Estimates, from a fitted model

For each compound: ML-estimated bandgap [eV]; ML-estimated volume per atom [Å³ per atom]
La<sub>2</sub>FePO<sub>6</sub>: 1.83 12.5
K<sub>0.99</sub>Na<sub>0.01</sub>F: 10.45 19.1
SrLa<sub>2</sub>Sn<sub>3</sub>O<sub>10</sub>: 4.18 13.6
Mg<sub>0.81</sub>Mn<sub>0.19</sub>SiN<sub>2</sub> (space group Pna2<sub>1</sub>, no. 33): 4.34 11.0
Al<sub>4</sub>STe<sub>2.88</sub>Se<sub>0.12</sub>: 1.94 26
Sr<sub>2</sub>ScPO<sub>6</sub>: 4.91 11.7
Sr<sub>2</sub>MgCo<sub>2</sub>O<sub>6</sub> (space group C2/m, no. 12): 1.46 12.2
Ce<sub>3</sub>Hg<sub>9</sub>Te<sub>4</sub>O<sub>25</sub>: 2.72 14.9
ZnBiTe<sub>2.91</sub>Se<sub>0.09</sub>: 0.53 31
Dy<sub>2</sub>W<sub>2</sub>O<sub>7</sub>: 0.40 12.4
Nd<sub>1.94</sub>La<sub>0.06</sub>S<sub>3</sub>: 2.60 24
Sn<sub>0.08</sub>Pb<sub>0.92</sub>S: 0.47 26
Cu<sub>0.45</sub>Ag<sub>0.5</sub>In<sub>0.9</sub>Bi<sub>0.1</sub>Te<sub>2</sub> (space group I-42d, no. 122): 0.86 31
KCaInF<sub>6</sub>: 7.70 16.3
Ba<sub>0.8</sub>Hg<sub>0.2</sub>Ga<sub>2</sub>Se<sub>4</sub>: 2.71 28
Tm<sub>2</sub>MnNiO<sub>6</sub>: 1.67 10.7